Calculated results with some random noise added

Crystal & Symmetry & System & Method & Result \\
\hline
zinc-blende InP & - & Cd-on-In substitution in the first coordination shell of the P-on-In substitution & approximate HSE06 & neutral binding energy 1.6 eV \\
InGaZnO4 & P2/m & single O interstitial and the Sn-on-In substitution on neighbouring sites, an ordered alloy & approximate HSE06 & complex binding energy for total charge +1 -0.26 eV \\